Surrogate-model predictions

4H-SiC, 1NN complex of the Ga-on-C substitution with a single Sb atom replacing Si by ML-estimated HSE06 → association energy for Ga_C(+1) + Sb_Si(+1) → Ga_C–Sb_Si(+2) -0.12 eV
monoclinic ZrO2 (P21/c), nearest-neighbor pair of interstitial O and a Ga atom occupying a Zr site by estimated HSE06 (remark: shallow levels aren't counted) → (+2/+1) level measured from the valence band maximum 0.54 eV
monoclinic HfO2, As_Hf-V_Hf complex by ML-HSE06 → complex binding energy with E_F at mid-gap 1.79 eV
silicon, vacancy of Si next to interstitial Fe by surrogate HSE06 → binding energy (positive if they attract) (v_Si(-1) + Fe_i(0) → v_Si–Fe_i(-1)) 2.02 eV